Estimates, from a fitted model

For each compound: ML-estimated melting temperature T_m [K]; ML-estimated formation enthalpy [eV/atom]; ML-estimated atomic volume Ω [Å³]
potassium cesium fluoride K$_{0.3}$Cs$_{0.7}$F: 960 -2.9 24.2
ScPt$_{2}$ intermetallic: 2100 -1.0 16.64
Gd$_{9}$Ta$_{3}$Sb$_{5}$IO$_{28}$: 1800 -3.0 14.83
europium lead sulfide Eu$_{2}$Pb$_{2}$S$_{7}$ (P4$_{1}$2$_{1}$2, No. 92): 1200 -1.2 24.6
beryllium gallium oxide BeGa$_{2}$O$_{4}$: 1900 -2.5 9.24
Ti2Mn: 1600 -0.13 15.10
Hg$_{5}$Pd$_{6}$ intermetallic: 1100 -0.25 17.14
Cu$_{13}$Pt$_{41}$ intermetallic: 1600 -0.07 14.24
La3SbCl12: 850 -2.3 27.9
PrSc$_{0.95}$Sb$_{0.95}$P$_{0.05}$ (I4/mmm, No. 139): 2000 -1.1 26.9
CrTeH$_{4}$: 550 0.00 13.47
K11O3 (P21/c): 640 -0.75 47.3
PF$_{3}$: 180 -2.4 17.53
rhodium bromide RhBr$_{3}$ (C2/m, No. 12): 720 -0.59 25.6
thulium sulfide TmS$_{4}$: 1100 -1.2 22.0
Ba0.64Sr0.36F2: 1600 -4.2 18.39
barium beryllium fluoride Ba$_{3}$BeF$_{8}$: 1200 -4.1 15.72
Li$_{4}$H$_{4}$Zn: 750 -0.34 9.53
titanium platinum hydride Ti$_{4}$PtH$_{4}$: 1500 -0.59 10.11
NbCu2: 1400 -0.03 13.66
zirconium germanide Zr$_{3}$Ge: 2000 -0.62 20.8
FeSiPd (Pnma, No. 62): 1400 -0.44 13.11
Ba2InF7: 1300 -3.6 15.60
scandium boride ScB$_{4}$: 2900 -0.61 9.20